These calculated values have been blurred a little, so none is exact.

Estimated GB segregation free energy for Tl dissolved in Al at 450 K (approximate r2SCAN): -0.45 eV.
With exchange and correlation described by approximate r2SCAN, the migration barrier in all three dimensions for migration of the Hf_In–V_In pair in indium(III) oxide (#206, bixbyite, doubly negative) is about 3.1 eV.
With the approximate r2SCAN functional, the upper bound on the 3D migration barrier for Fe migration by the interstitial mechanism in SnO2 (P42/mnm, rutile, charge +3, unpaired electrons: 5) works out to 1.65 eV.
Evaluating the segregation energy with respect to a bulk site for substitutional B on Si site 1 of plane 3, with 4 Si nearest neighbors, in sample 3 of an amorphous Ti0.33Si0.67 contact to Si with approximate r²SCAN (VASP, relaxed) gives -0.44 eV.
Modelling Li as an interstitial at the interface of Si0.5Ge0.5 on Si(110) (1.19×10¹⁴ per cm²) (remark: the alloy is an ordered stand-in) with approximate r2SCAN, one finds that the ΔE (interface interstitial minus main interface site) is about -0.03 eV.
For the Bi2S3(100)/HgCdTe2(100) [zincblende (110)] heterojunction, the VBO (Bi2S3 relative to HgCdTe2) at the approximate r²SCAN+rVV10 with HSE06 band edges level of theory is -1.26 eV.
The approximate HSE06 value of the binding energy of the complex for neutral pair from neutral constituents (positive = bound) for Sr at the Hf position adjacent to C at the O position in HZO (#7, an ordered alloy) is 5.2 eV.
For S diffusing interstitially in boron nitride (#216, zinc-blende, doubly positive, unpaired electrons: 2) (remark: If the spin changes on the way, to 0 unpaired electrons, the barrier in r2SCAN could be as low as 4.10 eV; If the spin changes on the way, to 0 unpaired electrons, the barrier in HSE06 could be as low as 4.08 eV), approximate HSE06 gives the migration barrier in all three dimensions as 5.05 eV.
Approximate HSE06 predicts the impurity segregation energy (interface minus bulk In0.5Al0.5As) for an interfacial Ge impurity occupying the Al, Ga or In site in the In0.5Al0.5As-on-In0.5Ga0.5As(001) heterostructure (1.44×10¹⁴ per cm²) to be -0.06 eV.
